Estimates from a network trained on simulations (not calculations)

BiScSe₃ (Pnma, #62); ML-r²SCANh; optical permittivity ε_opt: 9.7
Zn₀.₆₈₇₅Mg₀.₃₁₂₅S₀.₁₈₇₅Se₀.₈₁₂₅/Cd₀.₃₁₂₅Mg₀.₆₈₇₅S₀.₁₂₅Se₀.₈₇₅ heterostructure, strained to InP (001); ML-HSE06 + SOC (remark: this method failed a lab check); valence band offset Ev(first layer) − Ev(second layer): 0.35 eV
Al7BP8 (Cm), Cr on Al's site, in the growth that favours it most; ML-r²SCAN with HSE06 band edges (remark: further charges may be stable); defect formation energy E^f for a mid-gap Fermi level: 1.61 eV
Ta₃Nb₃B₄ (Amm2, #38); ML-r2SCAN; predicted Eg: 0.00 eV
Au(001)–Al₂SiO₅(001) (andalusite structure) interface; ML-r²SCAN+rVV10 with HSE06 band edges; n-type barrier height: 4.11 eV
YHfN₂ (R3̄m, #166); ML-r2SCAN; shear modulus of elasticity: 165 GPa
Tl₃Sr₂NpS₆ (C2/m, #12), neutral V_Tl defect, Tl-rich; ML-r²SCAN+rVV10; ΔEf: 1.71 eV
amorphous As₂₉Ga₁₁Ge₁₀Se₅₀; ML-r²SCAN+D3 (remark: a learned potential made the glass); predicted band gap Eg excluding band-tail states: 1.60 eV